* VN contact on InAlAs$_2$(001): ML-r2SCAN energy per unit interface area 0.76 J m⁻²
* ErBi contact on F-terminated diamond(100): ML-r2SCAN energy per unit interface area -3.32 J m⁻²
* Ni3Ge on GaP(110): ML-r2SCAN energy per unit interface area 0.88 J m⁻²
* IrGe contact on In$_2$AsP(110): ML-r2SCAN energy per unit interface area 0.80 J m⁻²
* Er3Si5 on AlN(10-10): ML-r2SCAN energy per unit interface area 1.33 J m⁻²
* LaSe contact on Si(111), with segregated As: ML-r2SCAN energy per unit interface area 0.46 J m⁻²
* Mo$_2$B contact on β-Ga$_2$O$_3$(010): ML-r2SCAN energy per unit interface area 2.26 J m⁻²
* Be$_5$Au contact on BeTe(001): ML-r2SCAN energy per unit interface area 1.08 J m⁻²
* Cr$_3$Si contact on CdS(0001): ML-r2SCAN energy per unit interface area 1.47 J m⁻²
* CaAg contact on diamond(111): ML-r2SCAN energy per unit interface area 3.19 J m⁻²
* Hf$_2$Ni contact on AlGaN$_2$(000$\bar{1}$): ML-r2SCAN energy per unit interface area -1.43 J m⁻²
* PtBi$_2$ contact on SiGe(110): ML-r2SCAN energy per unit interface area 0.60 J m⁻²
* AuGa$_2$ contact on InAlAs$_2$(001): ML-r2SCAN energy per unit interface area 0.57 J m⁻²
* Y$_3$Si$_5$ contact on β-Ga$_2$O$_3$(100): ML-r2SCAN energy per unit interface area -3.39 J m⁻²
* PtPb4 on Si(111): ML-r2SCAN energy per unit interface area 0.47 J m⁻²
* NbB on BeTe(110): ML-r2SCAN energy per unit interface area 1.71 J m⁻²
* Ni3B on SiGe(110): ML-r2SCAN energy per unit interface area 0.31 J m⁻²
* RhSn$_2$ contact on AlAs(001): ML-r2SCAN energy per unit interface area 0.93 J m⁻²
* CaSi contact on Ga$_2$AsP(001): ML-r2SCAN energy per unit interface area -0.43 J m⁻²
* Ni$_2$In contact on GaN(0001): ML-r2SCAN energy per unit interface area 1.06 J m⁻²
* ZrB2 on Ge(110): ML-r2SCAN energy per unit interface area 1.64 J m⁻²
* NbIr contact on BAs(110): ML-r2SCAN energy per unit interface area 1.25 J m⁻²
* NiAs on 3C-SiC(001): ML-r2SCAN energy per unit interface area 1.39 J m⁻²
* Pt5Ga3 on CdS(10-10): ML-r2SCAN energy per unit interface area 0.81 J m⁻²
* TaIr contact on AlGaSb$_2$(001): ML-r2SCAN energy per unit interface area 0.94 J m⁻²
* Mo$_3$S$_4$ contact on AlAs(110): ML-r2SCAN energy per unit interface area 0.73 J m⁻²
* Be$_5$Au contact on CdS(0001): ML-r2SCAN energy per unit interface area -0.22 J m⁻²
* LaIr5 on AlGaAs2(001): ML-r2SCAN energy per unit interface area -0.48 J m⁻²
* Y$_3$Si$_5$ contact on AlSb(110): ML-r2SCAN energy per unit interface area 0.24 J m⁻²
* ScAl$_3$ contact on ZnO(000$\bar{1}$): ML-r2SCAN energy per unit interface area -5.23 J m⁻²
* Be on O-terminated diamond(111): ML-r2SCAN energy per unit interface area -6.99 J m⁻²
* Yb$_3$Ge$_5$ contact on InP(100): ML-r2SCAN energy per unit interface area 0.16 J m⁻²